Surrogate-model predictions

compound	theory	remark	result
W5Si3 (100) on top of LaBi (100)	ML-r2SCAN+rVV10	-	interface separation energy 1.8 J m-2
LaPb3 (100) on top of SiO2 (100) (I-42d)	ML-r2SCAN+rVV10	this method failed a lab check: work of separation	interface separation energy 1.95 J m-2
Ta2Ni (110) on top of Mg2PN3 (100)	ML-r2SCAN+rVV10	this method failed a lab check: work of separation	interface separation energy 2.22 J m-2
DyH2 (111) on top of Ti3SiC2 (0001)	ML-r2SCAN+rVV10	-	interface separation energy 2.91 J m-2
Fd-3m YPt2(110) on I4/mmm MoSi2(001)	ML-r2SCAN+rVV10	-	interface separation energy 3.66 J m-2
Fm-3m LaBi(100) on F-43m GaN(100)	ML-r2SCAN+rVV10	this method failed a lab check: work of separation	interface separation energy 2.84 J m-2
Si-terminated Ti3SiC2 (0001) with a K (110) overlayer	ML-r2SCAN+rVV10	this method has passed no lab check, and failed one on pairs that react	work of interfacial separation per unit area 1.24 J m-2
TaTe2 (20-1) on top of CoPt (100)	ML-r2SCAN+rVV10	-	interface separation energy 1.69 J m-2
ZrH2 (101) on top of SrMg (111)	ML-r2SCAN+rVV10	-	interface separation energy 1.61 J m-2
As2Se3 (010) on top of Cu2CdGeTe4 (110)	ML-r2SCAN+rVV10	-	interface separation energy 0.41 J m-2
Pnma Sr2Sn(100) on Pmc21 AlGaN2(100) [wurtzite (11-20)]	ML-r2SCAN+rVV10	-	interface separation energy 1.25 J m-2
TiTc (100) on top of MgIn2S4 (100)	ML-r2SCAN+rVV10	this method failed a lab check: work of separation	interface separation energy 2.55 J m-2